These calculated values have been blurred a little, so none is exact.

We report the approximate r2SCAN with HSE06 band edges electron barrier for Nb$_3$Ir/Si (110) (remark: this method failed its lab check) as -0.1 eV.
Checked the approximate r2SCAN with HSE06 band edges electron barrier for WN/InAs (110) (remark: this method failed its lab check) and got about -0.58 eV.
For 4H-SiC with a Ta$_2$Ti$_2$O$_9$ overlayer (remark: a learned potential made the glass; this method failed a lab check: barrier for electrons), approximate r2SCAN with hybrid band edges gives the electron barrier as -0.10 eV.
For a system consisting of Ag (111) on SiC (10$\bar{1}$0) (4H type), the approximate r2SCAN+rVV10 with HSE06 band edges electron barrier is about 1.55 eV.
We consider P4/nmm PaAs2(001) on Fm-3m NiO(100) (remark: this method failed a lab check: a barrier's change between two metals on one substrate), for which the approximate r2SCAN+rVV10 with HSE06 band edges electron barrier is 2.27 eV.
Going by approximate r2SCAN+rVV10 with HSE06 band edges, the electron barrier for Ir$_2$P (110)/cubic ZnS (110) (remark: this method failed a lab check: a barrier's change between two metals on one substrate) should be about 1.8 eV.
For the electron barrier of V$_2$C/ZnO (0001) (remark: this method failed its lab check), approximate r2SCAN with HSE06 band edges yields about 1.07 eV.
